Machine-learning estimates, not calculations

tetragonal AlInAs2(001) [zincblende (100)] with a triclinic Nb2Se9(001) overlayer by ML-predicted r2SCAN+rVV10 → interface separation energy 0.55 J/m²
orthorhombic Li2PdO2(001) with a tetragonal Cs2HgO2(110) overlayer by ML-predicted r2SCAN+rVV10 → interface separation energy 0.8 J/m²
half-Heusler TaRuSb(110) with a cubic iridium(111) overlayer by ML-predicted r2SCAN+rVV10 (remark: this method failed a lab check: work of separation) → interface separation energy 4.38 J/m²
pyrochlore bismuth ruthenate (111) with a fluorite-type nickel disilicide (111) overlayer by ML-predicted r2SCAN+rVV10 → interface separation energy 3.5 J/m²
orthorhombic Y4C5(010) with a FeB-type zirconium monogermanide (001) overlayer by ML-predicted r2SCAN+rVV10 → interface separation energy 2.55 J/m²
orthorhombic LaRh(111) with a cubic ruthenium aluminide (100) overlayer by ML-predicted r2SCAN+rVV10 → interface separation energy 3.84 J/m²
cubic TmMg(110) with a monoclinic Pt5Se4(001) overlayer by ML-predicted r2SCAN+rVV10 → interface separation energy 3.16 J/m²
fcc nickel(110) with a tetragonal chromium dioxide (110) overlayer by ML-predicted r2SCAN+rVV10 → interface separation energy 1.8 J/m²
orthorhombic lanthanum gallate (001) with a cubic potassium magnesium fluoride (110) overlayer by ML-predicted r2SCAN+rVV10 → interface separation energy 2.08 J/m²
titanium disilicide (010) (Fddd) with a L12 HfIr3(111) overlayer by ML-predicted r2SCAN+rVV10 → interface separation energy 4.66 J/m²
tetragonal MnPd(101) with an orthorhombic Ir3Si4(100) overlayer by ML-predicted r2SCAN+rVV10 → interface separation energy 3.41 J/m²
cubic hafnium oxide (111) with a monoclinic magnesium metavanadate (10-1) overlayer by ML-predicted r2SCAN+rVV10 → interface separation energy 1.21 J/m²
cubic LuPd(110) with an orthorhombic dinickel germanide (101) overlayer by ML-predicted r2SCAN+rVV10 → interface separation energy 3.02 J/m²
α-BaCu2S2(101) with a hexagonal Pt2Si3(0001) overlayer by ML-predicted r2SCAN+rVV10 (remark: this method failed a lab check: work of separation) → interface separation energy 1.45 J/m²
cubic YIr2(111) with a tetragonal Pt3Ge(211) overlayer by ML-predicted r2SCAN+rVV10 → interface separation energy 4.45 J/m²
tetragonal ditungsten boride (001) with a hexagonal zinc(0001) overlayer by ML-predicted r2SCAN+rVV10 → interface separation energy 3.49 J/m²